# Predictions of a model fitted to DFT for possibly hypothetical materials (not first-principles results)

Q: What does ML-HSE06 give for rhombohedral MoBeN$_{2}$ (space group R3m)?
A: The predicted energy gap is 1.71 eV.

Q: What does ML-HSE06+D3 give for orthorhombic LiTe$_{5}$ (space group Pna2$_{1}$)?
A: The predicted energy gap is 0.07 eV.

Q: What does ML-HSE06 give for tetragonal RhMnLaSi$_{2}$ (space group I-4m2)?
A: The predicted energy gap is 0.00 eV.

Task: estimate the ML-HSE06 result for tetragonal Ti$_{2}$CsOSe$_{2}$ (space group P4/mmm).
Answer: predicted energy gap 0.05 eV

Q: What does ML-HSE06 give for monoclinic H$_{25}$C$_{35}$N$_{2}$Cl$_{3}$O$_{5}$ (space group P2$_{1}$/c)?
A: The predicted energy gap is 2.79 eV.

Q: What does ML-HSE06 give for BaSr7In4O12Cl4 (space group Cm)?
A: The predicted energy gap is 3.41 eV.

Task: estimate the ML-HSE06 result for Ni6TiSi (space group P4/mmm).
Answer: predicted energy gap 0.00 eV

Task: estimate the ML-HSE06 result for hexagonal Co$_{5}$Fe$_{5}$Ge$_{3}$O$_{16}$ (space group P6$_{3}$mc).
Answer: predicted energy gap 1.75 eV

Q: What does ML-HSE06 give for monoclinic ordered Ba$_{0.75}$Sr$_{0.25}$CrP$_{2}$O$_{8}$ (space group C2/m)?
A: The predicted energy gap is 0.27 eV.

Q: What does ML-HSE06+D3 give for rhombohedral ZnBaTeSe (space group R3m)?
A: The predicted energy gap is 1.86 eV.

Q: What does ML-HSE06 give for triclinic SnV$_{15}$Ca$_{14}$Sr$_{2}$O$_{48}$ (space group P1)?
A: The predicted energy gap is 1.54 eV.

Q: What does ML-HSE06 give for tetragonal ordered CaHf$_{0.25}$Ti$_{1.75}$MnO$_{6}$ (space group P4$_{2}$mc)?
A: The predicted energy gap is 2.54 eV.

Task: estimate the ML-HSE06+D3 result for monoclinic TlRu$_{2}$(OH)F$_{8}$·H$_{2}$O (space group P2$_{1}$/m).
Answer: predicted energy gap 2.55 eV

Task: estimate the ML-HSE06 result for Ga2TeAu6I10 (space group No. 146).
Answer: predicted energy gap 2.60 eV

Q: What does ML-HSE06 give for tetragonal Au$_{3}$In$_{4}$VAl$_{5}$Ba$_{2}$ (space group P4/nmm)?
A: The predicted energy gap is 0.00 eV.

Task: estimate the ML-HSE06 result for C6H4BrIO (space group No. 14).
Answer: predicted energy gap 3.79 eV

Task: estimate the ML-HSE06 result for tetragonal MgBi$_{3}$Cu$_{4}$Ba$_{2}$ (space group P-4m2).
Answer: predicted energy gap 0.00 eV

Task: estimate the ML-HSE06 result for Sr6Sb3P (space group P63mc).
Answer: predicted energy gap 1.45 eV

Task: estimate the ML-HSE06 result for hexagonal Sc$_{3}$YSeS$_{3}$ (space group P6mm).
Answer: predicted energy gap 0.00 eV

Task: estimate the ML-HSE06 result for tetragonal YbLaSe$_{3}$ (space group I-42m).
Answer: predicted energy gap 1.06 eV

Task: estimate the ML-HSE06 result for Sc2BAu15O12 (space group P-1).
Answer: predicted energy gap 1.14 eV

Task: estimate the ML-HSE06 result for rhombohedral NaAlC$_{2}$O$_{6}$ (space group R-3).
Answer: predicted energy gap 7.08 eV

Q: What does ML-HSE06 give for rhombohedral Cr$_{3}$MnS$_{8}$ (space group R-3m)?
A: The predicted energy gap is 0.00 eV.

Q: What does ML-HSE06 give for orthorhombic KAgCl$_{2}$O$_{4}$ (space group Fdd2)?
A: The predicted energy gap is 3.69 eV.